Estimated by a model fitted to DFT

{"compound": "monoclinic HfO2", "space_group": "P21/c", "system": "Sn on Hf's site next to interstitial H", "method": "surrogate HSE06", "binding energy (n-type limit, E_F = E_c, positive means attraction) [eV]": -0.14}
{"compound": "theta-aluminum oxide", "space_group": "C2/m", "system": "nickel replacing aluminum paired with a fluorine interstitial defect", "method": "ML-HSE06", "binding energy (E_F = E_v + E_g/2, positive means attraction) [eV]": -0.24}
{"compound": "4H-silicon carbide", "system": "fluorine replacing carbon paired with magnesium replacing silicon", "method": "estimated HSE06", "binding energy (F_C (q = +1) + Mg_Si (q = -2) -> (F_C–Mg_Si) (q = -1), positive means attraction) [eV]": 2.83}
{"compound": "wurtzite GaN", "space_group": "P63mc", "system": "Sn on Ga's site next to interstitial N", "method": "ML-predicted HSE06", "binding energy (Sn_Ga (q = +1) + Nᵢ (q = -1) -> (Sn_Ga–Nᵢ) (q = 0), positive means attraction) [eV]": 0.68}
{"compound": "wurtzite zinc(II) oxide", "space_group": "P6₃mc", "system": "arsenic replacing oxygen paired with zirconium replacing zinc", "method": "estimated HSE06", "binding energy (neutral defects, positive means attraction) [eV]": 2.26}
{"compound": "diamond cubic silicon", "system": "substitutional sulfur dopant paired with a copper interstitial defect", "method": "ML-HSE06", "binding energy (S_Si (q = 0) + Cuᵢ (q = 0) -> (S_Si–Cuᵢ) (q = 0), positive means attraction) [eV]": 1.14}
{"compound": "zinc-blende GaAs", "space_group": "F-43m", "system": "Ca on Ga's site next to Li on Ga's site", "method": "surrogate HSE06", "binding energy (Ca_Ga (q = -1) + Li_Ga (q = -2) -> (Ca_Ga–Li_Ga) (q = -3), positive means attraction) [eV]": -0.57}
{"compound": "HfZrO₄ (HZO)", "space_group": "Pc", "system": "beryllium replacing hafnium paired with phosphorus replacing hafnium, ordered alloy", "method": "ML-HSE06", "binding energy (neutral defects, positive means attraction) [eV]": 4.12}
{"compound": "α-quartz silicon dioxide", "system": "carbon replacing oxygen paired with iodine replacing oxygen", "method": "surrogate HSE06", "binding energy (C_O (q = -1) + I_O (q = +1) -> (C_O–I_O) (q = 0), positive means attraction) [eV]": 2.45}